| crystal | method | barrier height ΦBn [eV] |
|---|---|---|
| Cr(110) on rock salt-type NaCl(110) | ML-r2SCAN+rVV10 with HSE06 band edges | 1.7 |
| Tl(0001) on zircon-type ScPO4(100) | ML-r2SCAN+rVV10 with HSE06 band edges | 1.6 |
| Cu(111) on orthorhombic perovskite-type LaInO3(100) | ML-r2SCAN+rVV10 with HSE06 band edges | 1.6 |
| Os(0001) on rock salt-type NaF(110) | ML-r2SCAN+rVV10 with HSE06 band edges | 3.8 |
| Bi(0001) on wolframite-type MgWO4(010) | ML-r2SCAN+rVV10 with HSE06 band edges | 1.1 |
| Na(110) on lithium niobate-type LiTaO3(11−20) | ML-r2SCAN+rVV10 with HSE06 band edges | 0.4 |
| Bi(0001) on In2O3(11−20) (corundum type) | ML-r2SCAN+rVV10 with HSE06 band edges | -0.4 |
| Ni(001) on C(001) (diamond type) | ML-r2SCAN+rVV10 with HSE06 band edges | 4.4 |
| CuPd(110) on orthorhombic perovskite-type LaInO3(010) | ML-r2SCAN+rVV10 with HSE06 band edges | 2.4 |
| Bi(0001) on CaO(001) (rock salt structure) | ML-r2SCAN+rVV10 with HSE06 band edges | 3.6 |
| TiAl(101) on Si3N4(10−10) (β-silicon nitride type) | ML-r2SCAN+rVV10 with HSE06 band edges | 3.1 |
| La(111) on ZrO2(100) (polar orthorhombic hafnia type) | ML-r2SCAN+rVV10 with HSE06 band edges | 1.0 |
| Os(0001) on orthorhombic perovskite-type SrSnO3(001) | ML-r2SCAN+rVV10 with HSE06 band edges | 0.4 |
| Ru(0001) on β-YF3-type YF3(111) | ML-r2SCAN+rVV10 with HSE06 band edges | 4.2 |
| Ti(0001) on TiO2-ended BaTiO3(001) (cubic perovskite structure) | ML-r2SCAN+rVV10 with HSE06 band edges | -0.1 |
| RuAl(110) on ScN(001) (rock salt structure) | ML-r2SCAN+rVV10 with HSE06 band edges | -0.2 |
| Re(0001) on Ti-ended orthorhombic perovskite-type CaTiO3(010) | ML-r2SCAN+rVV10 with HSE06 band edges | 0.5 |
| CuPd(110) on Al2O3(01−12) (corundum type) | ML-r2SCAN+rVV10 with HSE06 band edges | 4.5 |
| Cd(0001) on bixbyite-type Y2O3(110) | ML-r2SCAN+rVV10 with HSE06 band edges | 2.3 |
| Fe(110) on SrHfO3(001) (orthorhombic perovskite structure) | ML-r2SCAN+rVV10 with HSE06 band edges | 1.6 |
| Co(0001) on lithium niobate-type LiTaO3(11−20) | ML-r2SCAN+rVV10 with HSE06 band edges | 1.5 |
| CuAu(101) on scheelite-type BaWO4(001) | ML-r2SCAN+rVV10 with HSE06 band edges | 2.4 |
| Au(111) on CeO2(111) (fluorite structure) | ML-r2SCAN+rVV10 with HSE06 band edges | 1.0 |
| Ti(0001) on SiO2(100) (rutile type) | ML-r2SCAN+rVV10 with HSE06 band edges | 2.9 |